Estimates for ideal, clean interfaces

According to estimated r²SCAN+rVV10, Nb$_{2}$C (100)/CaH$_{2}$ (001) (remark: this method failed a lab check: work of separation) has an interface separation energy of 1.8 J m⁻².
At the estimated r²SCAN+rVV10 level, R-3m HgIn(01-12) on Pm-3n Nb3Au(100) shows an interface separation energy of 2.53 J m⁻².